Calculated results with some random noise added

approximate HSE06 run on monoclinic HfO2 (P2_1/c), Ca-Si pair (Ca_{Hf}–Si_{Hf}) (remark: some electrons of Ca_Hf–Si_Hf(-3) may be the host's own) finished: transition level above valence band (-2/-3) = 5.33 eV